- Sn$_{6}$Zn$_{3}$Ti$_{5}$As$_{9}$P$_{2}$ (Cc, no. 9): ML-r²SCAN+rVV10 vibrational Helmholtz energy A$_{vib}$ at 50 K 31 meV/atom
- MnZn$_{2}$AgSe$_{4}$ (I-42m, no. 121): ML-DFT (r2SCAN) vibrational Helmholtz energy A$_{vib}$ at 50 K 25 meV/atom